Values estimated by a neural network for possibly hypothetical materials (not simulated directly).

Task: estimate the ML-HSE06 + SOC result for In0.125Ga0.875As0.625Sb0.375/AlAs0.8125Sb0.1875 on InP(001) (remark: this method failed a lab check).
Answer: VBM of In$_{0.125}$Ga$_{0.875}$As$_{0.625}$Sb$_{0.375}$ relative to AlAs$_{0.8125}$Sb$_{0.1875}$ 0.59 eV

Task: estimate the ML-HSE06 + SOC result for an In$_{x}$Al$_{1-x}$P (x = 0.25)/Al$_{x}$Ga$_{1-x}$As (x = 0.1875) heterostructure on Ge(110) (remark: this method failed a lab check).
Answer: VBM of In$_{0.25}$Al$_{0.75}$P relative to Al$_{0.1875}$Ga$_{0.8125}$As -0.75 eV